Neural-network predictions for real and hypothetical materials.

Calculations on Ba3Rh6PtB2 [R-3m] with ML-DFT (r2SCAN) yield an ε2 at 5 eV excluding the intraband (Drude) term of 7.68.